Estimated by a model fitted to DFT

Within ML-predicted r2SCAN+rVV10, CuGaSe₂ (101) deposited on YTaO₄ (010) is found to have a work of separation of 0.42 J/m².

Within ML-predicted r2SCAN+rVV10, Ag (111) bonded to Mg-ended KMgF₃ (001) (cubic perovskite structure) (remark: this method failed a lab check: a work of adhesion's change between two substrates) is found to have a work of separation of 0.45 J/m².

Within ML-predicted r2SCAN+rVV10, YIr₂ (110) deposited on ZrMo₂ (110) is found to have a work of separation of 5.99 J/m².

Nd (0001) deposited on MgAu (110) was studied in ML-predicted r2SCAN+rVV10, where its work of separation equals 2.08 J/m².